ML estimates (not simulated directly).

When orthorhombic K₄AlGaH₆ [Pnnm] is calculated with ML-r²SCAN, the estimated band gap is 2.23 eV. When orthorhombic CaZr₂O₂N₂ [Pnma] is calculated with ML-GGA-PBEsol, the formation energy is -2.46 eV/atom. When monoclinic MgAl₂Ta₂O₉ [Cc] is calculated with ML-G0W0 from HSE06 with spin-orbit coupling, the estimated band gap is 6.10 eV. When the monoclinic BaSe₂ (001) surface [C2/m] (from the bulk band edges) is calculated with ML-r²SCAN, the valence band maximum below the vacuum level is 4.48 eV. We ran ML-r²SCAN on cubic W₂P [Fd-3m] and found that its bulk elastic modulus is 275 GPa. When the SrTiO₃ (100) [Pm-3m]/MgO₂H₂ (0001) [P-3m1] interface is calculated with ML-r2SCAN+rVV10 with HSE06 band edges, the barrier height for holes going from the film to the substrate is 0.78 eV. We ran ML-r2SCAN+rVV10 with HSE06 band edges on a Ge_S center in orthorhombic GeS [Pnma] (remark: further charges may be stable) and found that its E(0/1−) - E_VBM is 0.75 eV. We ran ML-r2SCAN+rVV10 on the (10-12) surface of CsRu(SO4)2 [P-3] and found that its valence band maximum below the vacuum level is 5.93 eV. When triclinic K₃La₂ScS₆ [P-1] is calculated with ML-HSE, the estimated band gap is 3.33 eV. When the a-SiO₂/a-HfO₂ interface with Ag–Te oxide interlayer (cation ratio 75:25) is calculated with ML-r²SCAN (remark: a learned potential made the glass; this method failed a lab check; the HfO2 is largely crystalline), the change in threshold voltage is -0.911 V. We ran ML-r²SCAN on the monoclinic YAl₄N₅ (11-1) surface [P2₁] and found that its valence band maximum below the vacuum level is 4.35 eV. We ran ML-r²SCAN on tetragonal LaAu₄Ga₄ [P4₂/nmc] and found that its bulk elastic modulus is 101 GPa.